- Sr₃Fe₄ (Cmcm): ML-DFT-r2SCAN absorptive part ε_2 of the interband dielectric function averaged from 800 to 2500 nm 27.0
- TiPd5Au2 (Pbam): ML-DFT-r2SCAN absorptive part ε_2 of the interband dielectric function averaged from 800 to 2500 nm 54.3
- La₃Ir₂Ga₉ (Immm): ML-DFT-r2SCAN absorptive part ε_2 of the interband dielectric function averaged from 800 to 2500 nm 34.2
- Au₈SiSb₂ (C2/m): ML-DFT-r2SCAN absorptive part ε_2 of the interband dielectric function averaged from 800 to 2500 nm 62.6
- ZrPtSi2 (Cmcm): ML-DFT-r2SCAN absorptive part ε_2 of the interband dielectric function averaged from 800 to 2500 nm 38.9
- CuIrIn (Imma): ML-DFT-r2SCAN absorptive part ε_2 of the interband dielectric function averaged from 800 to 2500 nm 35.0
- La₂NiAu₃Si₄ (P4̄m2): ML-DFT-r2SCAN absorptive part ε_2 of the interband dielectric function averaged from 800 to 2500 nm 25.6
- Pt₆SnBi (P4/mmm): ML-DFT-r2SCAN absorptive part ε_2 of the interband dielectric function averaged from 800 to 2500 nm 21.9
- RuRh2Ga4 (I4/mmm): ML-DFT-r2SCAN absorptive part ε_2 of the interband dielectric function averaged from 800 to 2500 nm 28.8
- TiTaPt2 (P4/mmm): ML-DFT-r2SCAN absorptive part ε_2 of the interband dielectric function averaged from 800 to 2500 nm 28.8
- Hf₆Ta₂Zn₃Ga₂ (P6̄m2): ML-DFT-r2SCAN absorptive part ε_2 of the interband dielectric function averaged from 800 to 2500 nm 35.8
- Ca₃Cu₂Ag₃P₃Pd₅ (P6₃/mmc): ML-DFT-r2SCAN absorptive part ε_2 of the interband dielectric function averaged from 800 to 2500 nm 21.3
- Zr2SiInS2 (P3m1): ML-DFT-r2SCAN absorptive part ε_2 of the interband dielectric function averaged from 800 to 2500 nm 17.7
- SrMgAl₂Si (Imm2): ML-DFT-r2SCAN absorptive part ε_2 of the interband dielectric function averaged from 800 to 2500 nm 20.8
- Sr2Pd4Zn3Ga (P-4m2): ML-DFT-r2SCAN absorptive part ε_2 of the interband dielectric function averaged from 800 to 2500 nm 42.3
- HfPtZnAl (Cmc2₁): ML-DFT-r2SCAN absorptive part ε_2 of the interband dielectric function averaged from 800 to 2500 nm 27.7